Estimated by a model fitted to DFT

compound & functional & remark & result \\
\hline
Pnma ZrPtGe(001) on I4/mmm HfH2(101) & ML-r2SCAN+rVV10 & - & work of separation per unit area 2.65 J m-2 \\
GeSe(100) (Pnma) grown on LuN(100) (Fm-3m) & ML-r2SCAN+rVV10 & - & work of separation per unit area 0.75 J m-2 \\
Ti(0001) (P6_3/mmc) grown on TbMg(111) (Pm-3m) & ML-r2SCAN+rVV10 & - & work of separation per unit area 2.6 J m-2 \\
Al(110) (Fm-3m) grown on Li3As(10-10) (P6_3/mmc) & ML-r2SCAN+rVV10 & this method failed a lab check: work of separation & work of separation per unit area 0.84 J m-2 \\
InP(110) (F-43m) grown on Ba3MgNb2O9(11-20) (P-3m1) & ML-r2SCAN+rVV10 & - & work of separation per unit area 1.03 J m-2 \\
Fm-3m Ag(100) on I4/mcm RbN3(101) & ML-r2SCAN+rVV10 & this method failed a lab check: work of separation & work of separation per unit area 0.4 J m-2 \\
NbP(103) (I4_1md) grown on Ho(10-10) (P6_3/mmc) & ML-r2SCAN+rVV10 & - & work of separation per unit area 3.34 J m-2 \\
Sn(100) on a W5Si3(101) (W5Si3 structure) substrate & ML-r2SCAN+rVV10 & this method has passed no lab check, and failed one on pairs that react & interface separation energy 2.12 J m-2 \\
YRh2(111) (Fd-3m) grown on MgB2(10-10) (P6/mmm) & ML-r2SCAN+rVV10 & - & work of separation per unit area 3.7 J m-2 \\
LaGa2(0001) (P6/mmm) grown on LaRu2(100) (Fd-3m) & ML-r2SCAN+rVV10 & - & work of separation per unit area 2.9 J m-2 \\
HoTl(100) (Pm-3m) grown on LaBi(100) (Fm-3m) & ML-r2SCAN+rVV10 & - & work of separation per unit area 1.54 J m-2 \\
F-43m ZnSe(110) on Fm-3m SrS(100) & ML-r2SCAN+rVV10 & - & work of separation per unit area 0.34 J m-2 \\
TaRu(110) (P4/mmm) grown on TiAl3(112) (I4/mmm) & ML-r2SCAN+rVV10 & - & work of separation per unit area 4.17 J m-2 \\
LaSn3(111) (Pm-3m) grown on Cd(10-11) (P6_3/mmc) & ML-r2SCAN+rVV10 & - & work of separation per unit area 1.26 J m-2 \\
NaInSe2(10-14) (R-3m) grown on InP(110) (F-43m) & ML-r2SCAN+rVV10 & - & work of separation per unit area 0.6 J m-2 \\
I4/mmm In(110) on I4/mmm NbPd3(112) & ML-r2SCAN+rVV10 & - & work of separation per unit area 2.57 J m-2 \\
Ir3Si(101) (I4/mcm) grown on GdAlO3(110) (Pnma) & ML-r2SCAN+rVV10 & this method failed a lab check: work of separation & work of separation per unit area 1.73 J m-2 \\
HfTe2(0001) (P-3m1) grown on MgAg(100) (Pm-3m) & ML-r2SCAN+rVV10 & - & work of separation per unit area 0.9 J m-2 \\
TiC(100) (Fm-3m) grown on InP(110) (F-43m) & ML-r2SCAN+rVV10 & this method failed a lab check: work of separation & work of separation per unit area 1.04 J m-2 \\
Pd(110) (Fm-3m) grown on Sr2Ru3O10(10-1) (C2/m) & ML-r2SCAN+rVV10 & - & work of separation per unit area 2.24 J m-2 \\
Nb(100) (Im-3m) grown on Nb3S4(10-10) (P6_3/m) & ML-r2SCAN+rVV10 & - & work of separation per unit area 3.06 J m-2 \\
AgGaTe2(101) (I-42d) grown on KHgF3(110) (Pm-3m) & ML-r2SCAN+rVV10 & - & work of separation per unit area 1.09 J m-2 \\
Cr(110) on an Y-ended YB2(0001) (aluminium diboride structure) substrate & ML-r2SCAN+rVV10 & this method has passed no lab check, and failed one on pairs that react & interface separation energy 3.05 J m-2 \\
MnPt(110) (P4/mmm) grown on CuInS2(110) (I-42d) & ML-r2SCAN+rVV10 & this method failed a lab check: work of separation & work of separation per unit area 1.64 J m-2 \\